| crystal | symmetry | theory | formation energy per atom [eV atom⁻¹] |
|---|---|---|---|
| C14H8Br6 | P-1 | ML-r2SCAN+rVV10 | 0.05 |
| Ni₂HfTe₂ | No. 62 | ML-HSEsol | -0.63 |
| RbCuTe | No. 129 | ML-r2SCAN+rVV10 | -0.61 |
| KCuThSe₂S | No. 63 | ML-r2SCAN+rVV10 | -1.58 |
| V10Te4Ir3S18 | P4/mmm | ML-DFT (r2SCAN) | -0.88 |
| Li₄SnS₄ | No. 62 | ML-DFT (r2SCAN) | -1.20 |
| BaCaS2 | I41/amd | ML-rev-vdW-DF2 | -2.22 |
| Y₂CoSn | No. 123 | ML-DFT (r2SCAN) | -0.47 |
| TaNbNiPt | No. 99 | ML-DFT (r2SCAN) | -0.44 |
| VCo₂Zn | No. 123 | ML-DFT (r2SCAN) | -0.09 |
| Fe₁₃Co₃Sn₃Pd₁₅ | No. 67 | ML-DFT (r2SCAN) | -0.16 |
| ZnPbV₂O₇ | No. 9 | ML-r2SCAN+rVV10 | -2.22 |